1. NiTe2/monolayer GeS: ML-r2SCAN+rVV10 energy per unit area to separate the interface into unrelaxed slabs 0.36 J m-2
2. TiTe2/monolayer GaSe: ML-r2SCAN+rVV10 energy per unit area to separate the interface into unrelaxed slabs 0.25 J m-2
3. Nb(100)/monolayer WSi2N4: ML-r2SCAN+rVV10 energy per unit area to separate the interface into unrelaxed slabs 0.79 J m-2
4. Ti2CCl2/monolayer phosphorene: ML-r2SCAN+rVV10 energy per unit area to separate the interface into unrelaxed slabs 0.26 J m-2
5. Cu3Au(111)/monolayer PdSe2: ML-r2SCAN+rVV10 energy per unit area to separate the interface into unrelaxed slabs 1.46 J m-2
6. TiS2/monolayer HfSe2: ML-r2SCAN+rVV10 energy per unit area to separate the interface into unrelaxed slabs 0.24 J m-2
7. RhTe2/monolayer PtTe2: ML-r2SCAN+rVV10 energy per unit area to separate the interface into unrelaxed slabs 0.53 J m-2
8. Cd(10-10)/monolayer SnSe: ML-r2SCAN+rVV10 energy per unit area to separate the interface into unrelaxed slabs 0.56 J m-2
9. ZrC(100)/monolayer TiS3: ML-r2SCAN+rVV10 energy per unit area to separate the interface into unrelaxed slabs 0.69 J m-2
10. graphite/monolayer BiOBr: ML-r2SCAN+rVV10 energy per unit area to separate the interface into unrelaxed slabs 0.26 J m-2
11. monolayer SnSe2 on CoSi2(111): ML-r2SCAN+rVV10 energy per unit area to separate the interface into unrelaxed slabs 1.18 J m-2
12. monolayer BiOI on NbSe2: ML-r2SCAN+rVV10 energy per unit area to separate the interface into unrelaxed slabs 0.24 J m-2
13. Cu(110)/monolayer HfS2: ML-r2SCAN+rVV10 energy per unit area to separate the interface into unrelaxed slabs 1.13 J m-2
14. Pt3Sn(111)/monolayer PtS2: ML-r2SCAN+rVV10 energy per unit area to separate the interface into unrelaxed slabs 1.21 J m-2
15. monolayer PtSe2 on Sb(01-12): ML-r2SCAN+rVV10 energy per unit area to separate the interface into unrelaxed slabs 0.39 J m-2
16. Cd(10-10)/monolayer TiS3: ML-r2SCAN+rVV10 energy per unit area to separate the interface into unrelaxed slabs 0.48 J m-2
17. CoSi2(110)/monolayer GeS: ML-r2SCAN+rVV10 energy per unit area to separate the interface into unrelaxed slabs 1.81 J m-2
18. monolayer ZrNCl on RhTe2: ML-r2SCAN+rVV10 energy per unit area to separate the interface into unrelaxed slabs 0.22 J m-2
19. Fe(100)/monolayer ZrSe2: ML-r2SCAN+rVV10 energy per unit area to separate the interface into unrelaxed slabs 1.62 J m-2
20. Zn(0001)/monolayer Sb2Te3: ML-r2SCAN+rVV10 energy per unit area to separate the interface into unrelaxed slabs 0.49 J m-2
21. Zn(10-10)/monolayer MoSi2N4: ML-r2SCAN+rVV10 energy per unit area to separate the interface into unrelaxed slabs 0.34 J m-2
22. Ir(111)/monolayer SnSe: ML-r2SCAN+rVV10 energy per unit area to separate the interface into unrelaxed slabs 1.81 J m-2
23. monolayer antimonene on Co(10-10): ML-r2SCAN+rVV10 energy per unit area to separate the interface into unrelaxed slabs 2.33 J m-2
24. PtTe/monolayer PtSe2: ML-r2SCAN+rVV10 energy per unit area to separate the interface into unrelaxed slabs 0.35 J m-2